Surrogate-model predictions

compound  symmetry  case  method  result
beta-trisilicon tetranitride  -  B–Lu defect pair (B_{Si}–Lu_{Si})  ML-DFT-HSE06  binding energy (positive if they attract) (B_Si(0) + Lu_Si(-1) → B_Si–Lu_Si(-1)) 0.9 eV
diamond-cubic Ge  Fd-3m  Ni on Ge's site next to interstitial Co  ML-estimated DFT-HSE06  binding energy (positive if they attract) (Ni_Ge(0) + Co_i(+1) → Ni_Ge–Co_i(+1)) 0.49 eV
HfZrO₄ (hafnium zirconate)  Pc  Mg–Ti defect pair (Mg_{Hf}–Ti_{Zr}), ordered arrangement of the alloy atoms  ML-estimated DFT-HSE06  binding energy (positive if they attract) (Mg_Hf(+1) + Ti_Zr(+1) → Mg_Hf–Ti_Zr(+2)) 0.26 eV
β-Ga2O3  C2/m  Ca on Ga's site next to interstitial F  estimated DFT-HSE06  binding energy (positive if they attract) (between neutral defects) 1.14 eV